# Predictions of a model fitted to DFT for real and hypothetical materials (not first-principles results)

formula & space group & system & method & surface energy [J/m²] \\
\hline
Fr3Ca2Cl7 & Cmc21 & (100) surface & ML-r2SCAN & 0.2 \\